Surrogate-model predictions for materials that may not exist (not first-principles results).

With ML-r²SCAN, we obtain for the (010) facet of Dy2Ga2Sb (No. 71) a surface energy per unit area of 0.89 J m⁻².
With ML-r²SCAN, we obtain for VFeGePbO6 (No. 99) a total (electronic + ionic) dielectric constant of 26.2.
Calculations on the (001) facet of Hf3GeSi2O12 (No. 88) (from the bulk band edges) with ML-HSE06 yield an ionization potential (IP) of 8.75 eV.
Calculations on CsGaSe2 (No. 160) with ML-r2SCAN+rVV10 yield a predicted band gap of 1.13 eV.